Machine-learning estimates for materials that may not exist (not calculations)

ML-r²SCAN with HSE06's shift predicts that Hf–Sr–O–N glass (23.1 at.% Hf, 18.9 at.% Sr, 43.5 at.% O and 14.5 at.% N) (remark: a learned potential made the glass; this method failed a lab check) has an estimated Tauc gap of 3.70 eV.

ML-r²SCAN+rVV10 predicts that the V(110)–B-terminated aluminium diboride-structured MgB2(10−14) interface (remark: this method failed a lab check) has a work of interfacial separation per unit area of 4.17 J m-2.

ML-r2SCAN predicts that PtCu2Zn [Pmmn] has an E_form of -0.28 eV atom⁻¹.

ML-r2SCAN predicts that a Lu3Pt gate electrode on a-HfO2 (remark: a learned potential made the glass; this method failed a lab check) has an EWF of 3.28 eV.

ML-r2SCAN predicts that hexagonal YGaO3 (11-20) [P63cm] (from the bulk band edges) has an ionization potential of 6.31 eV.

ML-r2SCAN predicts that SrAuAl [P213] has a B0 of 55 GPa.

ML-r2SCAN gives a crystalline Ta3HfC4 gate electrode on a-Al2O3, with 4.5 interfacial O atoms per nm² (remark: a learned potential made the glass; this method failed a lab check) an EWF of 4.03 eV.

ML-HSE06 with spin–orbit coupling predicts that the Zn0.125Cd0.875S0.5Te0.5/InAs heterojunction on GaSb(001) (remark: this method failed a lab check) has a CBO (InAs − Zn0.125Cd0.875S0.5Te0.5) of -0.66 eV.

ML-r²SCAN+rVV10 predicts that F-43m AlAs(110) on I-42d CdGeAs2(100) (remark: this method failed a lab check) has an interface separation energy of 0.76 J m-2.

ML-r²SCAN with HSE06 band edges gives Ge on Si's site in Ba2SiO4 [Pnma] (in the growth that favours it most) (remark: further charges may be stable) a formation energy (EF = Eg/2) of -0.08 eV.

ML-r²SCAN+rVV10 predicts that single-layer SnSe contacted by TaSe2 has a rigid work of separation of 0.42 J m-2.

ML-r2SCAN predicts that hexagonal Ca3WInP5 [P-6m2] has an estimated energy gap of 0.00 eV.